## K4Mn4Te3P4O26 (Cc)
ML-r2SCAN+U results
CB1–CB2 separation within the CBM spin channel: 0.05 eV

## MgCu(SeO3)2 (P21/c)
ML-DFT (r2SCAN) results
CB1–CB2 separation within the CBM spin channel: 0.00 eV

## CuNiBi2PdS6O (P-1)
ML-r2SCAN+U results
CB1–CB2 separation within the CBM spin channel: 0.21 eV

## CoIn2F6 (P-1)
ML-r2SCAN+U results
CB1–CB2 separation within the CBM spin channel: 0.64 eV